Estimates, from a fitted model

For each compound: ML-estimated band gap energy [electron-volts]; ML-estimated Young's modulus [GPa]; ML-estimated T_m [K]
potassium magnesium oxide K₂Mg₂O₃ (P2₁/c) is 4.66 83 1500
Bi₀.₈Sb₁.₂Te₂Se is 0.26 50 890
KSrPSe₄ is 2.76 27.2 1000
RbAlBHN₂O₉ is 4.89 55 710
Nd2GeS5 (Pbam) is 2.11 87 1600
Rb₂KIr(CN)₆ is 6.32 18.8 610
P0.388Pt0.582S2 is 1.71 37.4 940
sodium tin antimonide NaSnSb is 0.38 34.2 790
molybdenum tungsten oxide Mo₀.₄₉W₀.₅₁O₂ is 0.91 277 2000
CoCuSiO4 is 2.77 148 1500
SnGe₀.₉Si₀.₁S₃ is 2.26 35.9 900
MnNiSO is 1.61 96 1500
Lu₀.₉₂Pr₀.₀₈PO₄ is 8.48 171 1900
Bi2Mo0.75W2.25O12 is 3.00 92 1100
cadmium silver sulfide CdAg₂S₂ is 1.47 49.5 1200
Nd₅As₂S₉Cl₃ is 2.50 61 1300
MgSb4 is 0.42 55 780
Na2ZrH2(SeO3)2 is 4.16 55 850
NiPO₃ is 4.11 138 1500
Ba0.5Sr0.5O is 4.64 116 2300
RbSb₀.₉Bi₀.₁S₆ is 2.06 22.4 710
KSnAsSe₅ is 1.60 24.6 750
barium tantalum niobium oxide BaTa₂Nb₂O₁₁ (R-3m) is 3.27 143 1900
aluminum thallium copper sulfide AlTlCuS₃ is 1.80 53 1000
BaCaSeF is 2.83 68 1600
potassium praseodymium silver telluride KPr₂Ag₃Te₅ is 1.20 45.1 1200
B5.8Ga0.2P (R-3m) is 3.19 427 2300
aluminum gallium nitride Al₀.₉Ga₀.₁N is 5.67 307 2500
CdS₃Ge is 2.80 48.2 1000
sodium europium oxide NaEuO₂ is 3.54 122 1900
Sr₀.₉₉Mg₀.₀₁CdB₂O₅ is 4.34 91 1500
cesium rubidium manganese chloride Cs₀.₂Rb₁.₈MnCl₆ (Fm-3m) is 2.00 17.2 710